To the reader: each result here is what a machine-learned model estimates the named functional would give, not a calculation or measurement. Some random noise has been added.

ML-r2SCAN | Hf-ended orthorhombic perovskite-type SrHfO3(101) covered first with N at 9.0 atoms per nm² and then with CuPd(110) (remark: not checked against measurements) | relaxed separation work | 0.1 J/m²
The ML-r2SCAN value of the interfacial segregation energy for one Ru atom in an interstitial position at the interface between Ta5Si3 and Si(111) (remark: an idealized interface) is -2.16 eV.
ML-HSE06 | the Zn_i defect immediately neighbouring interstitial F in zircon, ZrSiO4 | neutral complex binding energy | about 4.8 eV
Result for Mo(110) in contact with bixbyite-type Sc2O3(110) across an interface containing Mg impurities at 1.0e15 cm⁻² (remark: this method failed a lab check: a work of adhesion's change between two substrates), ML-r2SCAN+rVV10 level, work of separation after relaxation: 1.43 J/m².
Note on a film of TiAl(101) on HfO2(110) (polar orthorhombic hafnia structure) with 1.2e15 atoms/cm² of C at the interface (remark: not checked against measurements): work of separation after relaxation with ML-r2SCAN is about 1.44 J/m².
The relaxed interfacial work of separation that ML-r2SCAN assigns to the Ru(0001)/anti-CdI2-type Ta2C(01-12) interface after the addition of P at 7.7 atoms per nm² (remark: not checked against measurements) is 3.28 J/m².
Question: For one Ge atom in place of a host Si atom at the interface that Si(111) forms with Lu (remark: an idealized interface), what is the solute segregation energy (energy with the dopant at its preferred interface site less that with it in the semiconductor) in ML-r2SCAN? Answer: -0.3 eV.
ML-r2SCAN | Mg(0001) bonded to rock salt-type NbC(001) with 0.42 ML of F in between (remark: not checked against measurements) | work of adhesion (energy per area to part the interface into relaxed surfaces, leaving the impurity where the energy is lower) | about 1.2 J/m2
The value we adopt for the ML-HSE06 binding energy (cost of moving the two defects far apart, all species neutral) of a complex of the Br-on-Ge substitution and interstitial Mn at nearest-neighbour separation in SiGe is about 1.90 eV.
The dopant segregation energy (positive if the dopant prefers the semiconductor interior to every interface site) that ML-r2SCAN assigns to one Sb atom in place of a host Ge atom at the junction of Sb and Ge(001) (remark: an idealized interface) is -0.6 eV.
